Approximate values: calculated results with some random noise added.

The approximate HSE06 number for the energy of segregation to the interface from within Si₀.₇₅Ge₀.₂₅ of interstitial lithium at the interface of silicon grown on (001)-oriented Si₀.₇₅Ge₀.₂₅ (1.66 × 10¹⁴ atoms per square centimeter) (remark: the alloy is an ordered stand-in) is about 0.06 eV.
Question: For a Sn–N defect pair (Sn(Zn)–N(O)) in wurtzite ZnO, what is the energy of the lowest-lying structure found with net charge +1 and pair distance 3.23 Å, referenced to the closest pair in approximate r²SCAN? Answer: 0.33 eV.
Property: triple donor level (2+/3+) above Ev; system: a W-on-In substitution (W(In)) in InGaZnO₄ (P2/m, alloy with ordered site occupancy) (remark: W_In(+3) may not be converged); approximate PBE0 value: 2.35 eV.
With exchange and correlation described by approximate r²SCAN, the dopant–vacancy binding energy (positive for a bound pair) for In migration by the vacancy mechanism in Ag (Fm-3m, fcc, on Ag's site, paired with a vacancy of Ag) is about 0.17 eV.
When a vacancy–Sr defect pair (V(O)–Sr(La)) in hexagonal La₂O₃ (P3̄m1) is treated with approximate HSE06, the donor level (0/+) above Ev is about 3.59 eV.
The approximate r²SCAN result for the Em (3D) of diffusion of interstitial H in cuprite Cu₂O (q=+1) is about 0.32 eV.
If you need the E_seg relative to the bulk for Al substituting for Si in atomic layer 1 of the interface between amorphous Co₀.₅₀Si₀.₅₀ and Si (site 2, coordinated by 3 Co and 4 Si, sample 1), approximate HSE06 + spin-orbit coupling gives -0.95 eV.
Based on approximate HSE06, the E_bind (neutral defects, > 0 is attractive) for a Si–Al defect pair (Si(Ge)–Al(Ge)) in rutile GeO₂ is estimated at 0.39 eV.
Modelling crystalline HfWN2 on amorphous ZrO2 with 2 O/nm² between them (remark: a learned potential made the glass) with approximate r²SCAN, one finds that the work of adhesion Wad for rigid separation is about 4.77 J/m2.
The approximate HSE06 functional places the Em (3D) for the S–vacancy pair moving on the P sublattice in zinc-blende GaP (q=-2) at 2.8 eV.
At the approximate HSE06 + spin-orbit coupling level, the CBO (InP relative to In₀.₂₅Al₀.₃₁₂₅Ga₀.₄₃₇₅As₀.₆₈₇₅Sb₀.₃₁₂₅) for In0.25Al0.3125Ga0.4375As0.6875Sb0.3125/InP on InP(110) is -0.49 eV.
For Sn substituting for Ge or Si at the Ge/Si(110) heterointerface (1.59 × 10¹⁴ atoms per square centimeter), the energy difference ΔE (substitutional site in the 3rd Si atomic plane minus main interfacial site) at the approximate r²SCAN level of theory is about 0.0 eV.
In the case of Be migration by the vacancy mechanism in GaP (F-43m, zinc-blende, on Ga's site, paired with a vacancy of Ga, charge -4) (remark: The guest and the vacancy have formal charges of one sign, so they may repel, and be kept together only by the definition), the Em (3D) from approximate r²SCAN is about 1.94 eV.
The approximate HSE06 functional places the transition level (0/2+) below Ec for a F–P defect pair (Fᵢ–P(Ge)) in zinc-blende Si₀.₅Ge₀.₅ (alloy with ordered site occupancy) (remark: P_Ge–F_i(+2) can rearrange into a lower defect; at or just beyond a band edge in HSE06) at about 1.20 eV.
Evaluating the E_bind ((C(N)-Mg(B))′′ formed from C(N)′ + Mg(B)′, > 0 is attractive) for a Mg–C defect pair (Mg(B)–C(N)) in hexagonal BN (remark: C_N–Mg_B(-2) has rearranged away from the named sites) with approximate r²SCAN gives 0.68 eV.
Modelling bismuth substituted for arsenic at the interface of AlAs grown on GaAs(001) (1.56 × 10¹⁴ atoms per square centimeter) with approximate HSE06, one finds that the energy of segregation to the interface from within GaAs is 0.00 eV.
The approximate r2SCAN+rVV10 with HSE06 band edges value of the CBO (Mo₀.₅W₀.₅Se₂ relative to MoSSe) for a bilayer with Mo₀.₅W₀.₅Se₂ on top of MoSSe is about 0.23 eV.
